{"formula": "PbSO4", "sg": "Pnma", "case": "at 300 K", "xc": "ML-r2SCAN+U", "isotopically pure κph [W m-1 K-1]": 0.81}
{"formula": "La₂PtS₄", "sg": "P4/ncc, #130", "case": "for T = 300 K", "xc": "ML-r2SCAN meta-GGA", "isotopically pure κph [W m-1 K-1]": 2.69}
{"formula": "Ca₂SBr₂", "sg": "P-3m1, #164", "xc": "ML-r2SCAN+rVV10", "average lattice thermal conductivity κL at 300 K without isotope scattering (Boltzmann transport equation, r2SCAN) [W m-1 K-1]": 4.0}
{"formula": "SrB2O4", "sg": "R-3", "case": "temperature: 300", "xc": "ML-r2SCAN meta-GGA", "average lattice thermal conductivity κL at 300 K without isotope scattering (Boltzmann transport equation, r2SCAN) [W m-1 K-1]": 1.76}
{"formula": "TaMoO₅", "sg": "P-1, #2", "case": "for T = 300 K", "xc": "ML-r2SCAN+U+rVV10", "isotopically pure κph [W m-1 K-1]": 9.6}
{"formula": "AgNi₂AlO₆", "sg": "C2/m, #12", "case": "temperature: 300", "xc": "ML-r2SCAN meta-GGA", "average lattice thermal conductivity κL at 300 K without isotope scattering (Boltzmann transport equation, r2SCAN) [W m-1 K-1]": 29.7}
{"formula": "AgMg₃AuO₅", "sg": "Cm, #8", "case": "temperature: 300", "xc": "ML-r2SCAN meta-GGA", "average lattice thermal conductivity κL at 300 K without isotope scattering (Boltzmann transport equation, r2SCAN) [W m-1 K-1]": 20.0}
{"formula": "Mg₂SrTe₃", "sg": "P-3m1, #164", "case": "for T = 300 K", "xc": "ML-r2SCAN+rVV10", "isotopically pure κph [W m-1 K-1]": 1.94}
{"formula": "Dy₂Ge₆Se₉", "sg": "P2₁/c, #14", "case": "for T = 300 K", "xc": "ML-r2SCAN+rVV10", "isotopically pure κph [W m-1 K-1]": 1.06}
{"formula": "BaSrMnTe₃", "sg": "P4/mmm, #123", "case": "for T = 300 K", "xc": "ML-r2SCAN meta-GGA", "isotopically pure κph [W m-1 K-1]": 1.36}
{"formula": "Mg₂InTaO₆", "sg": "R3, #146", "xc": "ML-r2SCAN meta-GGA", "average lattice thermal conductivity κL at 300 K without isotope scattering (Boltzmann transport equation, r2SCAN) [W m-1 K-1]": 8.5}
{"formula": "Y₂Cr₃S₁₂", "sg": "P-1, #2", "case": "for T = 300 K", "xc": "ML-r2SCAN+rVV10", "isotopically pure κph [W m-1 K-1]": 1.78}
{"formula": "Y₈SeS₃O₂₀", "sg": "Pbcm, #57", "xc": "ML-r2SCAN meta-GGA", "average lattice thermal conductivity κL at 300 K without isotope scattering (Boltzmann transport equation, r2SCAN) [W m-1 K-1]": 2.18}
{"formula": "Sb₂OSe₂", "sg": "C2/m, #12", "xc": "ML-r2SCAN+rVV10", "average lattice thermal conductivity κL at 300 K without isotope scattering (Boltzmann transport equation, r2SCAN) [W m-1 K-1]": 2.11}
{"formula": "SrMg₂Ga₂N₄", "sg": "Cm, #8", "case": "for T = 300 K", "xc": "ML-r2SCAN meta-GGA", "isotopically pure κph [W m-1 K-1]": 9.0}
{"formula": "CsGaTe₂", "sg": "Pm, #6", "xc": "ML-r2SCAN+rVV10", "average lattice thermal conductivity κL at 300 K without isotope scattering (Boltzmann transport equation, r2SCAN) [W m-1 K-1]": 0.49}